Values estimated by a neural network for materials that may not exist

When Sc2RhAl8 (space group P-31m) is calculated with ML-r²SCAN, the ωp is 4.0 eV.
We ran ML-r²SCAN on LaYMg2 (space group P4/mmm) and found that its ωp is 3.1 eV.
When LaPt2B (space group P6_222) is calculated with ML-r²SCAN, the ωp is 2.5 eV.
When Mn3Pt7 (space group C2/m) is calculated with ML-r²SCAN, the ωp is 3.2 eV.